Estimates for ideal, clean interfaces

Calculations on Pm-3m ZrRh3(100) on Im-3m Ta(111) with estimated r²SCAN+rVV10 yield a separation work of 5.77 J m-2.
Calculations on TiSi2 (111) [Fddd] on In (001) with estimated r²SCAN+rVV10 yield a separation work of 1.26 J m-2.
With estimated r²SCAN+rVV10, we obtain for CuZn (110) on top of Li2O (111) (antifluorite type) (remark: this method failed a lab check: a work of adhesion's change between two substrates) an ideal work of separation (W_sep) of 0.7 J m-2.
With estimated r²SCAN+rVV10, we obtain for HfTe2 (0001) on Ta2AlC (0001) a separation work of 1.42 J m-2.
Calculations on WSi2 (110) on La2TiO5 (001) with estimated r²SCAN+rVV10 (remark: this method failed a lab check: work of separation) yield a separation work of 1.7 J m-2.
Calculations on TlCl (110) on LaTaO4 (001) with estimated r²SCAN+rVV10 yield a separation work of 0.95 J m-2.
Calculations on FePt (101) on Zr5Te6 (10-11) with estimated r²SCAN+rVV10 yield a separation work of 1.43 J m-2.
Calculations on trigonal GeO2 (10-10) on GaSe (0001) [P63/mmc] with estimated r²SCAN+rVV10 yield a separation work of 0.11 J m-2.
With estimated r²SCAN+rVV10, we obtain for BeO (11-20) on Te2SO7 (010) a separation work of 0.28 J m-2.
Calculations on P-3m1 Ni2In3(0001) on Fm-3m TaC(100) with estimated r²SCAN+rVV10 yield a separation work of 1.35 J m-2.
Calculations on ScRh3 (111) on MgPSe3 (0001) with estimated r²SCAN+rVV10 (remark: this method failed a lab check: work of separation) yield a separation work of 1.76 J m-2.
Calculations on TiAl3 (112) on Co2MnSi (111) with estimated r²SCAN+rVV10 yield a separation work of 3.96 J m-2.
With estimated r²SCAN+rVV10, we obtain for P312 SrGeTeO6(0001) on Pmc21 ScAlN2(100) [wurtzite (11-20)] a separation work of 1.04 J m-2.
With estimated r²SCAN+rVV10, we obtain for CrO2 (110) on Sr2NI (0001) (remark: this method failed a lab check: work of separation) a separation work of 0.55 J m-2.
With estimated r²SCAN+rVV10, we obtain for I4/mcm Hf2Si(211) on R3m InSe(0001) (remark: this method failed a lab check: work of separation) a separation work of 1.29 J m-2.
Calculations on V5Si3 (100) on Ta4N5 (001) with estimated r²SCAN+rVV10 yield a separation work of 3.59 J m-2.
Calculations on P63/mmc RhTe(10-10) on I4/mmm Gd2BiO2(001) with estimated r²SCAN+rVV10 yield a separation work of 2.29 J m-2.
With estimated r²SCAN+rVV10, we obtain for MgGeAs2 (110) on SrCl2 (111) a separation work of 0.38 J m-2.
With estimated r²SCAN+rVV10, we obtain for La4Ti3O12 (0001) on MgF2 (101) a separation work of 0.79 J m-2.
With estimated r²SCAN+rVV10, we obtain for YMg (111) on Mo (100) a separation work of 3.17 J m-2.
Calculations on HoRh (100) on tetragonal YSi2 (001) with estimated r²SCAN+rVV10 yield a separation work of 4.1 J m-2.
With estimated r²SCAN+rVV10, we obtain for hexagonal La (0001) on BP (111)B (remark: this method failed a lab check: work of separation) a separation work of 3.15 J m-2.
With estimated r²SCAN+rVV10, we obtain for La (001) on top of LaOBr (001) (matlockite type) (remark: this method failed a lab check: a work of adhesion's change between two substrates) an ideal work of separation (W_sep) of 0.62 J m-2.
Calculations on MgCN2 (01-12) on SrCaSi (001) with estimated r²SCAN+rVV10 yield a separation work of 0.67 J m-2.